Estimated by a model fitted to DFT

Compound & Case & Theory & Result \\
\hline
zinc-blende ZnTe & Ti-on-Zn substitution next to the As_Zn substitutional defect & estimated HSE06 & complex binding energy for total charge -1 0.23 eV \\
monoclinic ZrO2 & As on O's site next to La on Zr's site & ML-estimated HSE06 & energy gain upon As_O(+2) + La_Zr(-1) → As_O–La_Zr(+1) 0.91 eV \\